Q: What does ML-r²SCAN give for Tl$_{2}$Cu$_{2}$NpS$_{4}$ in C2/m, no. 12?
A: The hole effective mass m$_{h}$* is 1.52 m_e.

Q: What does ML-r²SCAN give for IrSbS in Pca21?
A: The hole effective mass m$_{h}$* is 0.68 m_e.

Q: What does ML-r²SCAN give for CuScS$_{2}$ in R3m, no. 160?
A: The hole effective mass m$_{h}$* is 0.71 m_e.

Task: estimate the ML-r²SCAN result for HgMn(SCN)$_{4}$ in I-4, no. 82.
Answer: hole effective mass m$_{h}$* 8.0 m_e

Task: estimate the ML-HSE06 with spin-orbit coupling where it matters, averaged at 300 K, over all directions result for Mg$_{2}$GeS$_{4}$ in I-4, no. 82.
Answer: HSE06 mean hole effective mass m$_{h}$* 1.61 m_e

Q: What does ML-r²SCAN give for CsRbSnO3 in Cmcm?
A: The hole effective mass m$_{h}$* is 3.9 m_e.

Q: What does ML-r²SCAN+U give for Ba$_{2}$Cr$_{2}$F$_{10}$·H$_{2}$O in Cmce, no. 64?
A: The hole effective mass m$_{h}$* is 27.9 m_e.

Q: What does ML-r²SCAN give for Cs$_{2}$CaH$_{2}$F$_{2}$ in I4/mmm, no. 139?
A: The hole effective mass m$_{h}$* is 1.87 m_e.